Estimated by a model fitted to DFT

Calculations on the Hf_Si–B_Si complex in quartz (SiO₂) (P3₂21) with ML-predicted HSE06 (remark: shallow levels aren't counted) yield a transition level ε(0/−) measured from the VBM of 2.1 eV. With ML-estimated HSE06, we obtain for the Y_Al–Be_Al complex in α-Al₂O₃ (R3̄c) (remark: shallow levels aren't counted) a transition level ε(2+/+) measured from the VBM of 0.33 eV. Calculations on K on Sn's site next to Sc on Sn's site in alpha-SnO (P4/nmm) with estimated HSE06 (remark: shallow levels aren't counted) yield a transition level ε(0/2−) measured from the VBM of 0.57 eV. Calculations on the Br_Si–Ag_Si complex in Si with ML-predicted HSE06 (remark: shallow levels aren't counted) yield a transition level ε(0/−) measured from the VBM of 1.1 eV. Calculations on the Ga_Zn–Ca_Ga complex in InGaZnO₄ (P2/m) (an ordered alloy) with ML-estimated HSE06 (remark: shallow levels aren't counted) yield a transition level ε(+/0) measured from the VBM of 0.19 eV. Calculations on the Gaᵢ–Hf_Ga complex in GaN with ML-predicted HSE06 (remark: shallow levels aren't counted) yield a transition level ε(2+/0) measured from the VBM of 2.83 eV. Calculations on C on Hf's site next to P on O's site in monoclinic HfO2 (P21/c) with ML-HSE06 (remark: shallow levels aren't counted) yield a transition level ε(3+/−) measured from the VBM of 2.79 eV. Calculations on the Cᵢ–Be_Cu complex in cuprite (Cu₂O) with ML-predicted HSE06 (remark: shallow levels aren't counted) yield a transition level ε(+/0) measured from the VBM of 0.76 eV. Calculations on B on W's site next to Zr on W's site in 2H-WSe2 (P63/mmc) with ML-estimated HSE06 (remark: shallow levels aren't counted) yield a transition level ε(2−/3−) measured from the VBM of 1.15 eV. Calculations on Ba on Cd's site next to F on Te's site in zinc-blende CdTe (F-43m) with surrogate HSE06 (remark: shallow levels aren't counted) yield a transition level ε(+/−) measured from the VBM of 1.38 eV. Calculations on W on Sc's site next to interstitial Li in cubic Sc2O3 (Ia-3) with surrogate HSE06 (remark: shallow levels aren't counted) yield a transition level ε(−/2−) measured from the VBM of 5.29 eV. With ML-predicted HSE06, we obtain for the Nᵢ–B_Ge complex in Ge (remark: shallow levels aren't counted) a transition level ε(0/−) measured from the VBM of 0.69 eV.